ML-r²SCAN predicts that SrScZn4 in Cm has a permittivity at 633 nm (ε1) of -6.
ML-r²SCAN gives MgRhIn2 in Cmcm an absorption of a small sphere in water (700 to 1350 nm) of 5.1 μm²/μm³.
ML-r²SCAN gives Ba5Mg19Si12 in P-62m a states at the Fermi level of 0.052 per eV per atom.
ML-r²SCAN predicts that MoRh2Ir in Amm2 has a bulk over shear modulus of 2.1.
ML-r2SCAN+rVV10 gives Sr3Sc12CoTeSe17 in C2/m an interband ε2 (0.75 eV) of 9.
ML-r²SCAN predicts that DyCoSn in Pnma has a resistivity times mean free path along worst axis of 56 ×10⁻¹⁶ Ω m².
ML-r2SCAN+rVV10 shifted to the HSE06 gap predicts that CsTlGe2Cl6 in R3 has an efficiency of an ideal solar cell 0.5 μm thick by direct absorption of 1 %.
ML-r²SCAN predicts that vanadium trialuminide in I4/mmm has a daylight through a 10 nm film of 15 %.